Surrogate-model predictions

According to ML-r2SCAN+rVV10, P-4m2 HgCdTe2(001) [zincblende (100)] on Pm-3m RbCaF3(100) has a work of separation of 0.37 J/m².
According to ML-r2SCAN+rVV10, Cmcm ZrTe5(010) on Fm-3m PtIn2(111) has a work of separation of 0.49 J/m².
According to ML-r2SCAN+rVV10, Fd-3m LaRh2(111) on Fd-3m ScNi2(111) has a work of separation of 3.47 J/m².
At the ML-r2SCAN+rVV10 level, the Sm2O2Se (01-11) (P-3m1)/CuAlO2 (01-12) (R-3m) interface shows a work of separation of 0.82 J/m².
At the ML-r2SCAN+rVV10 level, the TaS3 (10-1) (P21/m)/CrB (021) (Cmcm) interface shows a work of separation of 2.77 J/m².
At the ML-r2SCAN+rVV10 level, the AlSb (110) (F-43m)/KI (110) (Fm-3m) interface shows a work of separation of 0.23 J/m².
At the ML-r2SCAN+rVV10 level, the CoGe2 (201) (Cmce)/HfB2 (0001) (P6/mmm) interface shows a work of separation of 4.65 J/m².
At the ML-r2SCAN+rVV10 level, I4/mmm HfH2(101) on Pm-3m TmAu(100) shows a work of separation of 2.23 J/m².